Predictions of a model fitted to DFT for possibly hypothetical materials

Compound & Space group & System & Functional & Remark & Result \\
\hline
monoclinic Ge$_{16}$H$_{17}$NO$_{4}$VMg & P2$_{1}$/c, No. 14 & - & ML-r2SCAN+rVV10 & - & mean electron mass 1.10 m_e \\
(100) tetragonal LaMn$_{2}$Si$_{2}$ surface & I4/mmm, No. 139 & - & ML-RPBE & - & adsorption energy of H by RPBE -0.53 eV \\
monoclinic Cs$_{3}$Al$_{2}$As$_{3}$ & P2$_{1}$/m, No. 11 & Cs monovacancy, in the growth environment that most promotes this defect & ML-r2SCAN+rVV10 with HSE06 band edges & further charges may be stable & formation energy with Fermi level in mid gap -0.04 eV \\
(010) orthorhombic LiNpO$_{4}$ surface & Cmmm, No. 65 & - & ML-r2SCAN meta-GGA & - & ionization energy 7.46 eV \\
cubic ScGe & Pm$\bar{3}$m, No. 221 & Ge_Sc + Sc_Ge antisite pair, charge: 0 & ML-r2SCAN meta-GGA & - & energy to exchange two nearby atoms 2.19 eV \\
(0001) rhombohedral CaZrC$_{2}$ surface & R$\bar{3}$m, No. 166 & - & ML-RPBE & - & adsorption energy of N by RPBE -0.32 eV \\
orthorhombic Pd$_{2}$PtHgIn$_{2}$ & Pmc2$_{1}$, No. 26 & - & ML-r2SCAN meta-GGA & - & predicted band gap 0.00 eV \\
triclinic Sr$_{7}$MgW$_{8}$O$_{32}$ & P1, No. 1 & - & ML-B3LYP & - & electronic permittivity 3.11 \\